# ML estimates for materials that may not exist (not first-principles results)

With ML-r2SCAN, we obtain for a-HfO2 with a crystalline Co overlayer (remark: a learned potential made the glass; this method failed a lab check) an effective workfunction Φ_eff of 4.46 eV.
With ML-r2SCAN+rVV10 with HSE06 band edges, we obtain for a film of I4/mmm TiAl3(112) on F-43m InAs(110) (remark: this method failed a lab check) a Schottky barrier height for electrons of -0.44 eV.
With ML-r2SCAN, we obtain for Ga4Rh2O9 (space group P6322) a direction-averaged phonon thermal conductivity of the isotopically pure crystal at 300 K from the Boltzmann transport equation with r2SCAN of 15.4 W/mK.
Calculations on GeSeS glass (atomic ratio Ge:Se:S = 19:64:17) with ML-r2SCAN+D3 (remark: a learned potential made the glass) yield a formation energy per atom (ΔEf) of -0.08 eV per atom.